Estimates from a network trained on simulations for real and hypothetical materials.

ML-r2SCAN + SOC run on Ca2CuVO6 (P21/m) finished: r2SCAN gap with the coupling = 0.51 eV
ML-r2SCAN+U run on Ca2Mn2GeO8 (P-6m2) finished: magnetisation = 0.007 T
ML-r2SCAN run on Hf3Au7Al4 (C2/m) finished: estimated band gap with spin-orbit coupling = 0.00 eV
ML-r2SCAN run on LaCo2Se2 (C2/c) finished: interband ε2 (5 eV) = 7.40
ML-r2SCAN run on Co5Os (C2/m) finished: Young's modulus = 271 GPa
ML-r2SCAN run on Tb2Ni3In5 (Ibam) finished: interband ε2 (5 eV) = 8.14
ML-r2SCAN+rVV10 run on La4SP2 (Cmcm) finished: elastic constant (C44) = 24.8 GPa
ML-r2SCAN run on Sr2YTeO6 (C2/m) finished: Debye temperature = 421 K
ML-r2SCAN+rVV10 shifted to the HSE06 gap run on C5H10N2O8Cd (P-1) finished: estimated onset above band gap = 0.078 eV
ML-r2SCAN run on SrPdW2 (Cmcm) finished: volume = 21.7 Å³ per atom
ML-r2SCAN+rVV10 run on ScTiS4 (P2/m) finished: cohesive energy = 5.15 eV/atom
ML-r2SCAN run on Pd2Si3 (P63/mmc) finished: mean interband ε2 from 800 to 2500 nm = 19.0
ML-r2SCAN+rVV10 run on Ca3NdNiTe3Pb (F-43m) finished: Poisson ratio = 0.277
ML-HSE06 run on YAg2O4 (I41/a) finished: electronic polarisability = 14.4 Å³ per formula unit
ML-r2SCAN run on GaScTeO6 (P42nm) finished: largest shear d = 1.63 pC/N
ML-r2SCAN run on La7Ag35SbPdSe29 (Pm) finished: universal anisotropy index = 0.53